NaSr3BiO6 (R-3c)
functional: ML-r²SCAN
electronic polarisability: 18.7 Å³ per formula unit

rubidium dimolybdate (Rb2Mo2O7) (C2/c)
functional: ML-r²SCAN
electronic polarisability: 18.2 Å³ per formula unit

Th6Mn2NiO12 (P2_1/c)
functional: ML-r²SCAN
electronic polarisability: 46.8 Å³ per formula unit

Cs2CO3 (P21/c)
functional: ML-HSE
electronic polarisability: 9.9 Å³ per formula unit

K2IrH7 (C2/c)
functional: ML-r²SCAN
electronic polarisability: 12.4 Å³ per formula unit

Al2Ge2O7 (C2/c)
functional: ML-r²SCAN
electronic polarisability: 12.1 Å³ per formula unit

SrCaNiRhO6 (P-1)
functional: ML-HSE
electronic polarisability: 20.7 Å³ per formula unit

Sr2ZnNiO5 (P-62m)
functional: ML-HSE
electronic polarisability: 14.8 Å³ per formula unit

SmTa3O9 (P2_1/m)
functional: ML-HSE
electronic polarisability: 20.9 Å³ per formula unit

AcB3O6 (C2/c)
functional: ML-r²SCAN
electronic polarisability: 10.9 Å³ per formula unit

Sc2WO6 (P-31m)
functional: ML-r²SCAN
electronic polarisability: 14.1 Å³ per formula unit

SrLaLiTe2S (Cmcm)
functional: ML-HSE
electronic polarisability: 25.5 Å³ per formula unit

CaNi2O2F6 (P1)
functional: ML-r2SCAN+U and HSE06
electronic polarisability: 12.2 Å³ per formula unit

AgZn2AlTe4 (I-42m)
functional: ML-r2SCAN and r2SCAN+rVV10
electronic polarisability: 39.4 Å³ per formula unit

BaB2C2 (I4/mcm)
functional: ML-r²SCAN
electronic polarisability: 13.1 Å³ per formula unit

La2Ti2O5S2 (I4/mmm)
functional: ML-HSE
electronic polarisability: 25.3 Å³ per formula unit

ZnFeSi2O6 (C2/c)
functional: ML-HSE
electronic polarisability: 10.9 Å³ per formula unit

GeS3O9 (Cc)
functional: ML-r2SCAN+U and HSE06
electronic polarisability: 15.7 Å³ per formula unit

Sb2(SeO3)3 (P2_1/c)
functional: ML-HSE
electronic polarisability: 25.4 Å³ per formula unit

Ba2Ge (Pnma)
functional: ML-r²SCAN
electronic polarisability: 24.1 Å³ per formula unit

Ca2Cu2ZnO2Se2 (I4/mmm)
functional: ML-r²SCAN
electronic polarisability: 21.2 Å³ per formula unit

TbAsO4 (I41/amd)
functional: ML-HSE
electronic polarisability: 8.1 Å³ per formula unit

C6H6Li2O6 (C2/m)
functional: ML-HSE
electronic polarisability: 9.7 Å³ per formula unit

Ca2Sb7O18 (P-1)
functional: ML-HSE
electronic polarisability: 43.0 Å³ per formula unit

La14Tm2SO27 (P1)
functional: ML-HSE
electronic polarisability: 71 Å³ per formula unit

YTa3Al10O24 (C2/c)
functional: ML-r²SCAN
electronic polarisability: 40.7 Å³ per formula unit

LiHN2S2 (P-1)
functional: ML-r²SCAN
electronic polarisability: 10.8 Å³ per formula unit

Ca2Mg5Zn3Ge6O22 (C2/c)
functional: ML-r²SCAN
electronic polarisability: 39.4 Å³ per formula unit

TlHF2 (I4/mcm)
functional: ML-HSE
electronic polarisability: 5.29 Å³ per formula unit

AlOF (Pnma)
functional: ML-r2SCAN and r2SCAN+rVV10
electronic polarisability: 2.54 Å³ per formula unit

In6Ag3Ge2Sb3Se6S4 (P-1)
functional: ML-HSE
electronic polarisability: 85 Å³ per formula unit

NH4ZnPO4 (Pna2_1)
functional: ML-HSE
electronic polarisability: 8.4 Å³ per formula unit